Learned estimates of DFT results for real and hypothetical materials (not first-principles results)

Compound & Method & Remark & Modulus of elasticity [GPa] \\
\hline
amorphous silver-tellurium (22 at.% Ag and 78 at.% Te) & ML-r2SCAN+rVV10 & a learned potential made the glass & 29 \\
amorphous Al$_{16.8}$Hf$_{11.6}$Nb$_{6.7}$O$_{65}$ & ML-r2SCAN+rVV10 & a learned potential made the glass & 138 \\
amorphous gallium-arsenic-selenium-sulfur (30 at.% Ga, 24 at.% As, 28 at.% Se and 18 at.% S) & ML-r2SCAN+rVV10 & a learned potential made the glass & 36 \\
amorphous aluminum-boron-nitrogen-hydrogen (25 at.% Al, 33 at.% B, 19 at.% N and 23 at.% H, ρ = 3.148 g/cm³) & ML-r2SCAN+rVV10 & a learned potential made the glass & 422 \\
amorphous IGZO (In:Ga:Zn = 74:13:13) & ML-r2SCAN+rVV10 & a learned potential made the glass & 108 \\
amorphous Si$_{24.2}$Al$_{15.5}$O$_{38}$N$_{22.3}$ & ML-r2SCAN+rVV10 & a learned potential made the glass & 156 \\
amorphous Co58Hf28Te14 & ML-r2SCAN & a learned potential made the glass; the modulus is about 15% above a fully relaxed glass's & 104 \\
amorphous La85Zr15 oxynitride with 50% N & ML-r2SCAN+rVV10 & a learned potential made the glass & 72 \\
amorphous Al$_{33.5}$Si$_{7.6}$Ca$_{3.6}$O$_{28.2}$N$_{27.1}$ & ML-r2SCAN+rVV10 & a learned potential made the glass & 179 \\
amorphous cobalt-scandium (92 at.% Co and 8 at.% Sc) & ML-r2SCAN & a learned potential made the glass; the modulus is about 15% above a fully relaxed glass's & 144 \\
amorphous Hf$_{32.7}$Ba$_{8.2}$O$_{30.1}$N$_{29}$ & ML-r2SCAN+rVV10 & a learned potential made the glass & 113 \\
amorphous tungsten-germanium-boron (16 at.% W, 57 at.% Ge and 27 at.% B) & ML-r2SCAN & a learned potential made the glass; the modulus is about 15% above a fully relaxed glass's & 110 \\
amorphous Al82Sr18 oxide & ML-r2SCAN+rVV10 & a learned potential made the glass & 113 \\
amorphous Si$_{20.7}$B$_{11.1}$Al$_{6.5}$O$_{49.3}$N$_{12.3}$ & ML-r2SCAN+rVV10 & a learned potential made the glass & 83 \\
amorphous Si$_{28.9}$Hf$_{3.1}$Sr$_{2}$O$_{66}$ & ML-r2SCAN+rVV10 & a learned potential made the glass & 67 \\
amorphous Si$_{18.8}$Ca$_{8.4}$P$_{7.7}$O$_{65.2}$ & ML-r2SCAN+rVV10 & a learned potential made the glass & 59 \\
amorphous Mo85B15 oxynitride with 31% N & ML-r2SCAN+rVV10 & a learned potential made the glass & 96 \\
amorphous Sc$_{21.2}$Al$_{18.8}$O$_{60}$ & ML-r2SCAN+rVV10 & a learned potential made the glass & 141 \\
amorphous Si$_{27.7}$Al$_{7.4}$O$_{61.7}$N$_{3.2}$ & ML-r2SCAN+rVV10 & a learned potential made the glass & 82 \\
amorphous Fe83B11Ti6 & ML-r2SCAN & a learned potential made the glass; the modulus is about 15% above a fully relaxed glass's & 150 \\
amorphous iron-cobalt-boron (55 at.% Fe, 22 at.% Co and 23 at.% B) & ML-r2SCAN & a learned potential made the glass; the modulus is about 15% above a fully relaxed glass's & 185 \\
amorphous aluminum-nitrogen (91 at.% Al and 9 at.% N, ρ = 2.399 g/cm³) & ML-r2SCAN+rVV10 & a learned potential made the glass & 112 \\
amorphous Si$_{31.6}$B$_{5.1}$O$_{48.1}$N$_{15.2}$ & ML-r2SCAN+rVV10 & a learned potential made the glass & 92 \\
amorphous Si25Ge12Te38Sn25 & ML-r2SCAN+rVV10 & a learned potential made the glass & 33 \\